Task: estimate the ML-r2SCAN+rVV10 result for orthorhombic silver cadmium indium sulfide AgCdInS3 (0 0 1) [C222, #21].
Answer: ionization energy 5.75 eV

Q: What does ML-DFT (r2SCAN) give for orthorhombic strontium magnesium oxide Sr3MgO4 (1 0 0) [Pmmn, #59]?
A: The ionization energy is 3.75 eV.

Task: estimate the ML-DFT (r2SCAN) result for the (001) surface of Y2Bi4O8Te [I4/mmm].
Answer: ionization energy 5.05 eV

Q: What does ML-DFT (r2SCAN) give for tetragonal bismuth titanium fluoride Bi8TiF6 (1 0 0) [P4212, #90]?
A: The ionization energy is 4.63 eV.